Estimates, from a fitted model

Yes — the room-temperature ML-estimated melting temperature T_m of Li3LaCl6 is 910 kelvins. Yes — the room-temperature ML-estimated rigidity modulus of Ca2.98Mg0.02Fe1.96Al0.04Si3O12 is 90 GPa. Yes — the room-temperature ML-estimated band-gap energy of Li4N4Se3 is 2.62 eV. Yes — the room-temperature ML-estimated formation enthalpy of the silver lithium cobalt oxide Ag0.98Li0.02CoO2.058 is -1.02 eV per atom. Yes — the room-temperature ML-estimated bulk modulus B of Sr4Y0.08Bi1.92O is 42.4 gigapascals. Yes — the room-temperature ML-estimated Young's modulus of the lanthanum platinum carbide La2PtC is 64 GPa. Yes — the room-temperature ML-estimated coefficient of thermal conductivity of B12Hf0.3Mg0.7 is 45.6 W/(m K). Yes — the room-temperature ML-estimated formation enthalpy of trigonal Sn(HO)2 (P-3m1, No. 164) is -1.05 eV per atom. Yes — the room-temperature ML-estimated coefficient of thermal conductivity of Cd0.92Zn0.08Te is 3.19 W/(m K). Yes — the room-temperature ML-estimated band-gap energy of the rubidium nickel cobalt sulfide Rb2Ni2.9Co0.1S4 is 1.15 eV. Yes — the room-temperature ML-estimated formation enthalpy of O2Cl is -0.02 eV per atom. Yes — the room-temperature ML-estimated volume per atom of Li5GeSb3 is 21 Å³. Yes — the room-temperature ML-estimated band-gap energy of the barium manganese antimonide BaMnSb is 0.20 eV. Yes — the room-temperature ML-estimated band-gap energy of CuHoP2S6 is 3.71 eV. Yes — the room-temperature ML-estimated low-frequency dielectric constant of monoclinic CaTi(PO4)2 [C2/m, No. 12] is 12.4. Yes — the room-temperature ML-estimated volume per atom of LiGdP2Tl2CO7 is 15.0 Å³.